README: all listed values are machine-learned estimates of what the stated method would give and should not be cited as calculations or measurements. Some random noise has been added.

Estimated HSE06 defect-pair binding energy for an empty Si lattice site and one Be atom in place of a host Si atom on neighbouring sites in ZrSiO4 (remark: all defects neutral): 0.1 eV.
This section concerns LaAlO3 with an interstitial Ti atom sitting right next to the Be_Al substitutional defect, whose binding energy (drop in energy from two distant neutral defects to one neutral pair) in estimated HSE06 is about 6.5 eV.
The estimated HSE06 result for the defect-defect binding energy of interstitial B paired with N on the O sublattice at nearest-neighbour distance in SnO (remark: all defects neutral) is about 0.98 eV.
The short answer is that the estimated HSE06 binding energy (drop in energy from two distant neutral defects to one neutral pair) for one Te atom in place of a host O atom paired with interstitial Fe at nearest-neighbour distance in La2O3 (P-3m1) is about 0.49 eV.
With exchange and correlation described by estimated HSE06, the binding energy (energy released when two neutral defects form a neutral pair) for an extra Ru atom between lattice sites directly beside Te occupying one Se site in bulk 2H-WSe2 is 0.3 eV.
